ordered ZnTe0.5Se0.5 (P3m1) by ML-r2SCAN meta-GGA -> r2SCAN high-frequency relative permittivity 7.02